Approximate values from a learned model for possibly hypothetical materials (not calculations)

Calculations on rubidium manganese oxide (RbMn6O12) in R-3, #148 with ML-r2SCAN meta-GGA (remark: without LO-TO splitting) yield a top zone-centre optical mode of 750 1/cm. Calculations on a nitrogen self-interstitial in Hf2ON2 in P1, #1 (growth conditions most conducive to defect formation) with ML-r2SCAN with HSE06 band edges (remark: further charges may be stable) yield a formation energy for EF in the middle of the band gap of 3.55 eV. Calculations on nickel molybdenum oxide (Ni3MoO6) in P21/c, #14 with ML-r2SCAN+U yield an E_form of -1.47 eV atom⁻¹. Calculations on NaTm(SeO4)2 in P-1, #2 with ML-GW (G0W0@HSE06) (remark: 4f levels left out) yield an estimated Eg of 7.59 eV.